Machine-learning estimates, not calculations

NaTl-type LiGa (111) on top of anti-ThCr2Si2-type Gd2BiO2 (101) was studied in ML-estimated r²SCAN+rVV10, where its interface separation energy equals 1.06 J m-2.

tetragonal CuAl2 (110) on top of wurtzite-derived Mg2PN3 (100) was studied in ML-estimated r²SCAN+rVV10 (remark: this method failed a lab check: work of separation), where its interface separation energy equals 1.7 J m-2.

Im-3m Li(100) on I4/mcm TiSb2(110) was studied in ML-estimated r²SCAN+rVV10, where its interface separation energy equals 1.68 J m-2.

Within ML-estimated r²SCAN+rVV10, CsCl-type YbIn (110) on top of rhombohedral LaCuO3 (11-20) is found to have an interface separation energy of 3.85 J m-2.

I-43d Bi4Si3O12(110) on Pca21 HfO2(110) was studied in ML-estimated r²SCAN+rVV10, where its interface separation energy equals 1.75 J m-2.

Within ML-estimated r²SCAN+rVV10, fcc Co (111) on top of trigonal SrMg2Sb2 (0001) (remark: this method failed a lab check: work of separation) is found to have an interface separation energy of 1.58 J m-2.

cubic ScPt3 (100) on top of PbFCl-type LaSF (001) was studied in ML-estimated r²SCAN+rVV10 (remark: this method failed a lab check: work of separation), where its interface separation energy equals 1.89 J m-2.

Within ML-estimated r²SCAN+rVV10, cubic ZrIr3 (111) on top of hexagonal LaGa2 (0001) is found to have an interface separation energy of 3.68 J m-2.

Within ML-estimated r²SCAN+rVV10, hexagonal NbB2 (0001) on top of orthorhombic Bi2GeO5 (100) (remark: this method failed a lab check: work of separation) is found to have an interface separation energy of 3.75 J m-2.

Within ML-estimated r²SCAN+rVV10, trigonal IrGe4 (10-10) on top of B27-TiB (001) is found to have an interface separation energy of 3.44 J m-2.

tetragonal Ba2Nb5O9 (001) on top of rhombohedral Bi (01-12) was studied in ML-estimated r²SCAN+rVV10, where its interface separation energy equals 0.87 J m-2.

hexagonal Pt2B (0001) on top of palmierite-type Ba3P2O8 (0001) was studied in ML-estimated r²SCAN+rVV10 (remark: this method failed a lab check: work of separation), where its interface separation energy equals 0.56 J m-2.

Within ML-estimated r²SCAN+rVV10, cubic LuRh2 (110) on top of fcc Rh (111) is found to have an interface separation energy of 3.95 J m-2.

Within ML-estimated r²SCAN+rVV10, tetragonal HfSiS (001) on top of NaTl-type LiGa (100) is found to have an interface separation energy of 0.53 J m-2.

P63/mmc Ti2AlN(0001) on Pm-3m ZrRh3(100) was studied in ML-estimated r²SCAN+rVV10, where its interface separation energy equals 5.82 J m-2.

Within ML-estimated r²SCAN+rVV10, Pnma Sr3SiO(010) on Cmc21 Si2N2O(110) is found to have an interface separation energy of 2.79 J m-2.

Within ML-estimated r²SCAN+rVV10, monoclinic Pd7Se2 (001) on top of rhombohedral NaErS2 (10-14) (remark: this method failed a lab check: work of separation) is found to have an interface separation energy of 1.15 J m-2.

Within ML-estimated r²SCAN+rVV10, Pm-3m TaIr3(100) on Fm-3m SrO(100) (remark: this method failed a lab check: work of separation) is found to have an interface separation energy of 1.21 J m-2.

Within ML-estimated r²SCAN+rVV10, Im-3m Nb(110) on Pnnm FeP2(101) (remark: this method failed a lab check: work of separation) is found to have an interface separation energy of 4.94 J m-2.

Pnma SrSnO3(010) on Fd-3m MgAl2O4(100) was studied in ML-estimated r²SCAN+rVV10, where its interface separation energy equals 2.49 J m-2.

hexagonal Zn (0001) on top of rhombohedral Ni3C (01-12) was studied in ML-estimated r²SCAN+rVV10, where its interface separation energy equals 3.77 J m-2.

Within ML-estimated r²SCAN+rVV10, Ruddlesden-Popper Ba2ZrS4 (001) on top of tetragonal Ca2ZnN2 (001) is found to have an interface separation energy of 0.62 J m-2.

tetragonal Ni3P (110) on top of AlB2-type ThNi2 (0001) was studied in ML-estimated r²SCAN+rVV10, where its interface separation energy equals 3.5 J m-2.

rock-salt ThSe (100) on top of rhombohedral PdCoO2 (01-12) was studied in ML-estimated r²SCAN+rVV10, where its interface separation energy equals 3.06 J m-2.